Estimated by a model fitted to DFT

{"compound": "In0.5Ga0.5As, with In and Ga in alternate (001) planes (the real alloy is mostly random)", "system": "substitutional Fe on the Ga sublattice paired with Nb at a Ga site", "method": "ML-estimated HSE06", "binding energy (positive if they attract) (Fermi level at the conduction band's bottom) [eV]": 0.15}
{"compound": "bixbyite Sc2O3", "system": "S on the O site paired with a O vacancy, q = 0", "method": "surrogate r2SCAN", "kinetic barrier to long-range diffusion [eV]": 3.13}
{"compound": "bixbyite In2O3", "system": "Sc occupying one In site next to Ca occupying one In site", "method": "ML-estimated HSE06", "remark": "shallow levels aren't counted", "energy of the 0/-1 transition above the valence band top [eV]": 0.89}
{"compound": "4H-SiC", "system": "Cl atom occupying a C site paired with F in place of one C atom", "method": "ML-HSE06", "remark": "shallow levels aren't counted", "+1/0 level, VBM-referenced [eV]": 2.46}
{"compound": "β-Ga2O3", "system": "F interstitial and substitutional Ti on the Ga site side by side", "method": "estimated HSE06", "binding energy at E_F = the host's own trapped hole's level [eV]": -0.09}
{"compound": "α-quartz SiO2", "system": "complex of an extra Na atom between lattice sites and a single Cu interstitial at nearest-neighbour separation", "method": "estimated HSE06", "remark": "shallow levels aren't counted", "(+2/0) level measured from the valence band maximum [eV]": 4.46}
{"compound": "rock-salt TaC", "system": "F on interstitial sites", "method": "ML-predicted r2SCAN", "rate-limiting migration barrier [eV]": 1.14}
{"compound": "wurtzite GaN", "space_group": "P63mc", "system": "interstitial Li atom with a single Mo atom replacing Ga as its nearest neighbour", "method": "ML-estimated HSE06", "binding energy (positive if they attract) (between neutral defects) [eV]": 0.41}
{"compound": "Hf0.5Zr0.5O2 in hafnia's polar orthorhombic form, with Hf and Zr in alternate (001) planes", "system": "nearest-neighbor pair of a Ti atom occupying a Hf site and C at a Zr site", "method": "ML-HSE06", "binding energy of the pair in charge state +3 [eV]": 0.63}
{"compound": "fluorite CeO2", "system": "complex of an I_O substitution and a Cu atom at an interstitial site", "method": "ML-estimated HSE06", "complex binding energy for total charge -2 [eV]": 0.57}
{"compound": "m-HfO2", "system": "single Cu atom replacing Hf directly beside a single Cu interstitial", "method": "estimated HSE06", "remark": "shallow levels aren't counted", "CBM-referenced depth of ε(-2/-4) [eV]": 0.11}
{"compound": "sinoite (Si2N2O)", "system": "Li_i defect immediately neighbouring an empty O lattice site", "method": "ML-predicted HSE06", "remark": "shallow levels aren't counted", "thermodynamic charge transition level (+1/0) from the valence band [eV]": 3.95}
{"compound": "2H-MoS2", "space_group": "P63/mmc", "system": "Nb on Mo's site next to a vacancy of Mo", "method": "surrogate HSE06", "remark": "shallow levels aren't counted", "position of the -1/-2 level above the VBM [eV]": 0.65}
{"compound": "Si-I", "system": "P on Si's site next to Pd on Si's site", "method": "ML-estimated HSE06", "remark": "shallow levels aren't counted", "0/-1 level, VBM-referenced [eV]": 1.01}
{"compound": "Ge", "space_group": "Fd-3m", "system": "migration of interstitial Mg, diamond-cubic, charge 0", "method": "ML-estimated HSE06", "migration barrier [eV]": 1.14}
{"compound": "GeO2", "system": "mobile interstitial Al [+1], rutile", "method": "surrogate HSE06", "diffusion barrier [eV]": 1.66}
{"compound": "zinc-blende ZnS", "system": "interstitial W in charge state +3", "method": "ML-estimated HSE06", "rate-limiting migration barrier [eV]": 1.48}
{"compound": "wurtzite ZnO", "system": "Mo interstitial [+3]", "method": "estimated r2SCAN", "energy barrier for diffusion (excluding formation) [eV]": 1.26}
{"compound": "rhombohedral LaAlO3", "space_group": "R-3c", "system": "complex of the Li_i defect and Nb occupying one Al site at nearest-neighbour separation", "method": "surrogate HSE06", "binding energy with pair and constituents neutral [eV]": 0.29}
{"compound": "zircon-type HfSiO4", "system": "nearest-neighbor pair of a missing Hf atom and a Hf vacancy", "method": "ML-HSE06", "remark": "shallow levels aren't counted", "thermodynamic charge transition level (-2/-4) from the valence band [eV]": 2.36}
{"compound": "hexagonal La2O3", "system": "F on O's site next to interstitial Cu", "method": "estimated HSE06", "equilibrium binding energy at the conduction band's bottom [eV]": 0.74}
{"compound": "zinc-blende InP", "system": "Ga in place of one P atom next to a Sn_In substitution", "method": "estimated HSE06", "binding energy (Fermi level at mid-gap) [eV]": 0.63}
{"compound": "zinc-blende ZnTe", "system": "Br interstitial in the -1 charge state", "method": "ML-estimated HSE06", "hopping barrier for long-range diffusion [eV]": 1}
{"compound": "BN", "space_group": "F-43m", "system": "interstitially diffusing Ru in the +1 charge state, zinc-blende", "method": "surrogate HSE06", "migration barrier [eV]": 1.64}
{"compound": "wurtzite AlN", "system": "Sn_Al-Zn_Al pair", "method": "ML-estimated HSE06", "remark": "shallow levels aren't counted", "0/-2 ionization level above the VBM [eV]": 4.97}
{"compound": "zinc-blende BAs", "system": "one Fe atom in an interstitial position directly beside interstitial O", "method": "ML-estimated HSE06", "binding energy (positive if they attract) (Fermi level at mid-gap) [eV]": 0.52}
{"compound": "Al2O3", "space_group": "R-3c", "system": "As on O moving with a neighbouring V_O carrying total charge -1, corundum", "method": "ML-predicted r2SCAN", "migration barrier [eV]": 4.8}
{"compound": "β-Si3N4", "system": "Mg on Si's site next to Sn on Si's site", "method": "estimated HSE06", "remark": "shallow levels aren't counted", "location of ε(-2/-4) above the valence band edge [eV]": 4.94}
{"compound": "GaP", "space_group": "F-43m", "system": "vanadium migration by the interstitial mechanism, zinc-blende, charge +1", "method": "ML-estimated HSE06", "migration barrier [eV]": 1.1}
{"compound": "MgO", "space_group": "Fm-3m", "system": "lanthanum hopping via vacancies, rock-salt, on Mg's site, paired with a vacancy of Mg, charge -1", "method": "estimated HSE06", "migration energy [eV]": 3.03}
{"compound": "LiTaO3", "space_group": "R3c", "system": "Ge(i), q = 0, rhombohedral", "method": "surrogate HSE06", "migration barrier [eV]": 0.87}
{"compound": "orthorhombic YF3", "system": "interstitial S, q = -2", "method": "ML-predicted r2SCAN", "migration energy [eV]": 1.15}